{"formula": "R-3 ZnSnF6 (01-12)/R3m MoS2 (0001) stack", "xc": "ML-r²SCAN+rVV10 with HSE06 band edges", "valence band discontinuity ΔE_v (positive if higher in ZnSnF6) [eV]": -5.81}
{"formula": "CoAl (110)–Sr2TiO4 (001) (K2NiF4 structure) interface", "xc": "ML-r²SCAN+rVV10 with HSE06 band edges", "E_c − E_F at the interface [eV]": 0.69}